Estimates, from a fitted model

# ML-estimated band gap [eV]; ML-estimated electronic dielectric constant
Ba3FeS3.6Cr0.4F | 1.57, 4.91
Cr(IO₃)₃ | 2.32, 4.53
Tb₂Sn₃S₉ (terbium tin sulfide) | 1.53, 7.5
KDySe₄ (potassium dysprosium selenide) | 1.68, 7.1
HoV₆GaO₁₈ (holmium vanadium gallium oxide) | 2.53, 4.09
Ag₂GeS₂.₅₇Se₀.₄₃ | 1.82, 6.8
BaSrBeSb₂ (barium strontium beryllium antimonide) | 0.75, 9.5
MgGa₂S₁.₂Se₂.₈ | 3.00, 5.5
Sc4GeO4 (P63mc) | 0.99, 8.5
MgGa2SiS6 | 3.68, 4.97
MnGe₃Cl₃F₅ | 4.22, 3.28
Na3Ho6Re2ClO17 | 2.18, 3.96
trigonal Ge₆Te₁₀Pb (P3₁21) | 0.63, 16.6
K₂LiInBr₆ (potassium lithium indium bromide) | 3.62, 3.09
Cs₂LiIn₂SbTe₆ | 1.18, 6.9
Sn2BiS3.76Se0.24 | 1.00, 11.0
Re₂SnO₈ (rhenium tin oxide) | 2.99, 3.97
BPb₆BrO₁₀ | 2.61, 4.91
NI₂.₈₅Cl₀.₁₅ | 1.57, 6.8
Cs2YTlAs2Se6 | 1.51, 6.3
Nd0.05Dy0.95NbO4 | 4.85, 4.56
NaK₂O₂ (sodium potassium oxide) | 2.83, 2.78
GaTlS₁.₉Se₀.₁ | 2.69, 6.4
SiGe₀.₉₄Ga₀.₀₆ | 1.02, 13.3
monoclinic YBiIr₂S₇ (yttrium bismuth iridium sulfide) (C2/m) | 0.94, 10.9
Zn₀.₇₅Ni₀.₂₅F₂ (zinc nickel fluoride) | 6.45, 2.22
Na1.9Rb0.1In2GeSe6 | 2.45, 5.2
GaSnAsSe | 0.74, 10.7
Ba4TiSm2S9 | 2.01, 5.6
Sn(OH)N | 2.81, 4.22
Sb₂SeI₂O₁₁ | 3.58, 3.94
CuCl1.8Br0.2 | 2.14, 4.26